Neural-network predictions for materials that may not exist (not first-principles results):

1. amorphous Fe56Co25B19: ML-r2SCAN (remark: a learned potential made the glass) energy of formation from the elements 0.0 eV/atom